Machine-learning estimates, not calculations

Formula	Functional	Remark	Ideal work of separation [J/m²]
P6/mmm NbB2(10-11) on P6/mmm TaB2(0001)	ML-predicted r2SCAN+rVV10	-	4.61
Fm-3m NbN(100) on Fm-3m Co2MnSn(100)	ML-predicted r2SCAN+rVV10	-	3.3
Si2CN4 (100) [Aea2] with a Ba2OTe (001) [P4/nmm] overlayer	ML-predicted r2SCAN+rVV10	-	0.55
BaH2 (001) [Pnma] with a LaH2 (111) [Fm-3m] overlayer	ML-predicted r2SCAN+rVV10	this method failed a lab check: work of separation	0.95
TiSi (110) [Pnma] with a LaGa2 (10-12) [P6/mmm] overlayer	ML-predicted r2SCAN+rVV10	-	2.21
Pm-3m ZrRh3(111) on P6/mmm SrPd5(0001)	ML-predicted r2SCAN+rVV10	-	4.11
NbRuSb (110) [F-43m] with a ScPdSb (100) [F-43m] overlayer	ML-predicted r2SCAN+rVV10	-	2.14
Im-3m Li(110) on R-3m KPrS2(0001)	ML-predicted r2SCAN+rVV10	this method failed a lab check: work of separation	0.35